Surrogate-model predictions

According to ML-estimated DFT-HSE06, a complex of Al at the C position and interstitial Ni in 3C-silicon carbide (remark: shallow levels aren't counted) has an ε(3+/2+) − E_v of 0.01 eV.

According to ML-estimated DFT-HSE06, a complex of S at the O position and Zr at the Al position in alpha-alumina in R-3c, no. 167 (remark: shallow levels aren't counted) has an ε(5+/3+) − E_v of 0.2 eV.

At the ML-predicted DFT-HSE06 level, a complex of In at the Hf position and Te at the O position in monoclinic hafnium oxide (remark: shallow levels aren't counted) shows an ε(7+/5+) − E_v of 0.46 eV.